Surrogate-model predictions for known or invented materials

With ML-r2SCAN, we obtain for Y₆GaP₂Bi₃ (space group C2/m) a plasma frequency of 2.3 eV.

With ML-r2SCAN, we obtain for Ti₆AuAs₂ (space group P-62m) a plasma frequency of 2.5 eV.

With ML-r2SCAN, we obtain for Tm₂Os₃Ga₁₀ (space group P4/mbm) a plasma frequency of 1.6 eV.

With ML-r2SCAN, we obtain for La2Ir5Si4 (space group Fmmm) a plasma frequency of 3.7 eV.

Calculations on Ga₂₈Ge₆Bi₃MoAs₁₉ (space group P312) with ML-r²SCAN, from the Fermi surface yield a mean plasma frequency of 1.0 eV.

With ML-r2SCAN, we obtain for LaYAg2Sn2 (space group P3m1) a plasma frequency of 1.6 eV.

Calculations on BaLa₂Ca₂Rh₂ (space group R-3m) with ML-r2SCAN yield a plasma frequency of 2.3 eV.

With ML-r2SCAN, we obtain for Ra₂Nb₄O₇ (space group I4/mmm) a plasma frequency of 2.8 eV.

Calculations on V₂RuSi₆ (space group Fddd) with ML-r2SCAN yield a plasma frequency of 1.7 eV.

With ML-r2SCAN, we obtain for Sc3PtAs3 (space group Pnma) a plasma frequency of 1.4 eV.

Calculations on Ce₃GaN (space group Pm-3m) with ML-r²SCAN+rVV10 yield a plasma frequency of 2.3 eV.

Calculations on N₂FeRh (space group P4/mmm) with ML-r2SCAN yield a plasma frequency of 4.0 eV.

With ML-r2SCAN, we obtain for La2NdTi3Sn3N3 (space group C2) a plasma frequency of 2.2 eV.

Calculations on ZnAgPd₅Pt₅ (space group C2) with ML-r2SCAN yield a plasma frequency of 4.2 eV.

Calculations on BaLa₅Y₅ScIn₆ (space group R3m) with ML-r2SCAN yield a plasma frequency of 1.6 eV.

With ML-r2SCAN, we obtain for Nb₂Fe₂Co₁₂Ag₈Rh (space group Pmm2) a plasma frequency of 3.4 eV.